Estimates, from a fitted model

For each compound: ML-estimated electron affinity EA [eV]; ML-estimated thermal conductivity [W/mK]
Zn0.79Sn1.21N2, 4.7, 19.8
Cd0.43Ni0.57O, 3.6, 8.1
RbYHgTe3, 2.8, 0.59
AsH9PtC3F2, 2.7, 1.74
Li0.98Na0.02F, -2.1, 9.4
CH6NSnF3, 2.4, 1.07
P2S3, 3.6, 2.91
RbTbZnSe3, 1.6, 1.13